Estimates from a network trained on simulations for real and hypothetical materials (not calculations)

ML-r2SCAN with HSE06 band edges predicts that Ca vacancy in CaIn2Se4 (space group Fddd) (in the growth that favours it most) (remark: further charges may be stable) has a formation energy at the VBM for charge state +2 of 0.7 eV.

ML-r2SCAN with HSE06 band edges gives Co on Be's site in SrBeO2 (space group I41/amd) (in the growth that favours it most) (remark: further charges may be stable) a formation energy at the VBM for charge state +2 of -2.0 eV.

ML-r2SCAN with HSE06 band edges predicts that an O_i center in CsRbGeO2Se (space group #12) (in the growth regime where the defect forms most readily) (remark: further charges may be stable) has a formation energy at the VBM for charge state +2 of 1.4 eV.

ML-r2SCAN with HSE06 band edges predicts that a Cr_Zr center in ZrSiO4 (zirconium silicate) (space group #88) (in the growth regime where the defect forms most readily) (remark: further charges may be stable) has a formation energy at the VBM for charge state +2 of 0.7 eV.

ML-r2SCAN with HSE06 band edges predicts that Fe on Sr's site in Ba2SrO3 (space group Immm) (in the growth that favours it most) (remark: further charges may be stable) has a formation energy at the VBM for charge state +2 of -1.5 eV.

ML-r2SCAN with HSE06 band edges predicts that a Cr_Ga center in B3GaO6 (space group #36) (in the growth regime where the defect forms most readily) (remark: further charges may be stable) has a formation energy at the VBM for charge state +2 of -2.1 eV.

ML-r2SCAN+rVV10 with HSE06 band edges gives a V_Te center in Mg3CdTe4 (space group #115) (in the growth regime where the defect forms most readily) (remark: further charges may be stable) a formation energy at the VBM for charge state +2 of -0.2 eV.

ML-r2SCAN+rVV10 with HSE06 band edges gives Sb on Te's site in K2Te (space group Fm-3m) (in the growth that favours it most) (remark: further charges may be stable) a formation energy at the VBM for charge state +2 of 0.4 eV.

ML-r2SCAN+rVV10 with HSE06 band edges predicts that a Cr_Zn center in HgZnSe2 (space group #33) (in the growth regime where the defect forms most readily) (remark: further charges may be stable) has a formation energy at the VBM for charge state +2 of 0.3 eV.

ML-r2SCAN+rVV10 with HSE06 band edges gives a Se_Br center in Ca3InSe4Br (space group #140) (in the growth regime where the defect forms most readily) (remark: further charges may be stable) a formation energy at the VBM for charge state +2 of 0.3 eV.

ML-r2SCAN with HSE06 band edges gives a V_Bi center in Bi12HfO20 (space group #197) (in the growth regime where the defect forms most readily) (remark: further charges may be stable) a formation energy at the VBM for charge state +2 of 2.0 eV.

ML-r2SCAN with HSE06 band edges predicts that a Si_N center in Mg3N2 (magnesium nitride) (space group #206) (in the growth regime where the defect forms most readily) (remark: further charges may be stable) has a formation energy at the VBM for charge state +2 of 1.7 eV.

ML-r2SCAN with HSE06 band edges predicts that a V_Ca center in BaCaZn2O2Se2 (space group #156) (in the growth regime where the defect forms most readily) (remark: further charges may be stable) has a formation energy at the VBM for charge state +2 of 2.4 eV.

ML-r2SCAN with HSE06 band edges gives a N_O center in Ca2ZrTiSi2O10 (space group #2) (in the growth regime where the defect forms most readily) (remark: further charges may be stable) a formation energy at the VBM for charge state +2 of -1.3 eV.

ML-r2SCAN+rVV10 with HSE06 band edges gives a Zr_La center in SrLaAgSe2S (space group #63) (in the growth regime where the defect forms most readily) (remark: further charges may be stable) a formation energy at the VBM for charge state +2 of 0.2 eV.

ML-r2SCAN with HSE06 band edges gives a Pt_Sn center in Sn2Pt3O8 (space group #55) (in the growth regime where the defect forms most readily) (remark: further charges may be stable) a formation energy at the VBM for charge state +2 of 1.5 eV.